Approximate values from a learned model for possibly hypothetical materials (not simulated directly):

CdS0.125Se0.875/In0.4375Al0.5625As, coherently strained to (001)-oriented In0.375Al0.625As
functional: ML-HSE06 + SOC
remark: this method failed a lab check
electron barrier from the first layer into the second: 0.79 eV

In0.5Ga0.5P/Si0.875Ge0.125, coherently strained to (001)-oriented Si
functional: ML-HSE06 + SOC
remark: this method failed a lab check
electron barrier from the first layer into the second: -0.33 eV

In0.3125Al0.6875As0.4375Sb0.5625/Zn0.0625Cd0.375Mg0.5625S on InAs(001)
functional: ML-HSE06 + SOC
remark: this method failed a lab check
electron barrier from the first layer into the second: -0.40 eV

GaAs/In0.6875Al0.3125P, coherently strained to (110)-oriented GaAs
functional: ML-HSE06 + SOC
remark: this method failed a lab check
electron barrier from the first layer into the second: 0.21 eV

In0.5625Ga0.4375P/GaAs on InAs(001)
functional: ML-HSE06 + SOC
remark: this method failed a lab check
electron barrier from the first layer into the second: -0.27 eV

In0.125Al0.1875Ga0.6875As0.1875Sb0.8125/In0.25Al0.75As, coherently strained to (001)-oriented InP
functional: ML-HSE06 + SOC
remark: this method failed a lab check
electron barrier from the first layer into the second: -0.02 eV

AlAs0.625Sb0.375/InAs, coherently strained to (001)-oriented InP
functional: ML-HSE06 + SOC
remark: this method failed a lab check
electron barrier from the first layer into the second: -0.99 eV

In0.1875Al0.8125As/Hg0.625Zn0.375Se, coherently strained to (001)-oriented InP
functional: ML-HSE06 + SOC
remark: this method failed a lab check
electron barrier from the first layer into the second: -1.29 eV

InAs/InAs0.75P0.1875Sb0.0625, coherently strained to (001)-oriented GaP0.125Sb0.875
functional: ML-HSE06 + SOC
remark: this method failed a lab check
electron barrier from the first layer into the second: 0.08 eV

Al0.3125Ga0.6875N/In0.1875Al0.0625Ga0.75N, coherently strained to (0001)-oriented GaN
functional: ML-HSE06 + SOC
remark: this method failed a lab check
electron barrier from the first layer into the second: -0.81 eV

In0.0625Ga0.9375N/ZnO, coherently strained to (0001)-oriented GaN
functional: ML-HSE06 + SOC
remark: this method failed a lab check
electron barrier from the first layer into the second: -0.21 eV

In0.5625Ga0.4375As/In0.0625Ga0.9375As, coherently strained to (110)-oriented AlAs0.875Sb0.125
functional: ML-HSE06 + SOC
remark: this method failed a lab check
electron barrier from the first layer into the second: 0.16 eV

GaAs0.5Sb0.5/Al0.0625Ga0.9375Sb, coherently strained to (001)-oriented AlSb
functional: ML-HSE06 + SOC
remark: this method failed a lab check
electron barrier from the first layer into the second: 0.47 eV

InAs0.9375Sb0.0625/In0.5625Ga0.4375As0.625Sb0.375, coherently strained to (001)-oriented GaSb
functional: ML-HSE06 + SOC
remark: this method failed a lab check
electron barrier from the first layer into the second: 0.26 eV

In0.75Ga0.25As0.1875P0.8125/InP, coherently strained to (001)-oriented InP
functional: ML-HSE06 + SOC
remark: this method failed a lab check
electron barrier from the first layer into the second: 0.04 eV

In0.375Ga0.625As/In0.75Al0.25P, coherently strained to (001)-oriented InP
functional: ML-HSE06 + SOC
remark: this method failed a lab check
electron barrier from the first layer into the second: 0.63 eV